Rough figures, taken from calculations and perturbed at random.

For the segregation energy relative to the bulk for C_Si in the film at the a-Ti0.50Si0.50/Si interface (sample 17, site 11, neighbors: 7 Ti, 2 Si), the approximate r2SCAN (VASP, relaxed) value is -1.3 eV.
System: Mg0.375Cd0.0625Zn0.5625O/Zn0.8125Mg0.1875O grown on In0.3125Al0.6875N(0001) (remark: this method failed a lab check: barrier for holes); functional: approximate HSE06 with spin–orbit coupling; band offset VBM(Mg0.375Cd0.0625Zn0.5625O) − VBM(Mg0.1875Zn0.8125O): -0.22 eV.
Property: (3+/1+) defect level above the top of the valence band; system: a Ta_Hf-O_i pair in ordered Hf0.5Zr0.5O2 (Pc, an ordered alloy) (remark: the host may rearrange around Ta_Hf–O_i(+3)); approximate PBE0 value: about 1.5 eV.
With the approximate r²SCAN functional, the Arrhenius activation energy for diffusion for Ga migration by the vacancy mechanism in Ir (Fm-3m, fcc, on Ir's site, paired with a vacancy of Ir) works out to about 3.7 eV.
The predicted E_bind (energy cost of separating the pair) for Fermi level at the host's own trapped hole's level for an Al_La-Va_O pair in hexagonal La2O3, using approximate HSE, is about 0.1 eV.
For the Si/Si0.75Ge0.25(001) heterostructure with C replacing an interfacial Ge or Si atom (1.66×10¹⁴ per cm²) (remark: the alloy is an ordered stand-in), the change in the band-edge discontinuities (silicon minus Si0.75Ge0.25) at the approximate r²SCAN level of theory is -0.01 eV.
For Sn in place of Ge or Si at the interface of Si0.5Ge0.5 on Si(110) (0.6×10¹⁴ per cm²) (remark: the alloy is an ordered stand-in), we find the approximate r²SCAN segregation energy E_seg from the Si0.5Ge0.5 interior to be about 0.04 eV.
With the approximate r²SCAN functional, the E(impurity at interface) − E(impurity in bulk Ge) for H as an interstitial at the interface of Ge on Si0.25Ge0.75(001) (1.59×10¹⁴ per cm²) (remark: the alloy is an ordered stand-in) works out to 0.02 eV.
We report the approximate r²SCAN relative energy when substituting for Si in the bulk-like region of Si (main interface site = 0) for P in place of Ge or Si at the interface of Si0.5Ge0.5 on Si(001) (1.69×10¹⁴ per cm²) (remark: the alloy is an ordered stand-in) as about 0.00 eV.
Evaluating the segregation energy E_seg from the Si0.5Ge0.5 interior for Pb in place of Ge or Si at the interface of Si0.5Ge0.5 on Ge(001) (0.78×10¹⁴ per cm²) (remark: the alloy is an ordered stand-in) with approximate r²SCAN gives 0.0 eV.
Approximate r²SCAN E_bind (energy cost of separating the pair) for (Al_Si-Va_O)²⁻ formed from Al_Si¹⁻ + Va_O¹⁻ for an Al_Si-Va_O pair in zircon-type HfSiO4: -0.69 eV.
Next is a Ga_Ge-Si_Ge pair in diamond-cubic Ge, where approximate HSE puts the E_bind (energy cost of separating the pair) for neutral defects at about 0.4 eV.
With approximate HSE, the segregation energy E_seg from the GaAs interior for substitutional C on the As or P site at the In0.5Ga0.5P/GaAs(001) heterointerface (1.56×10¹⁴ per cm²) is about -0.02 eV.
If you need the band offset CBM(HfO2) − CBM(SrV2O6) for the tetragonal HfO2(101)/SrV2O6(100) interface, approximate r2SCAN+rVV10 with HSE06 band edges gives about 4.94 eV.
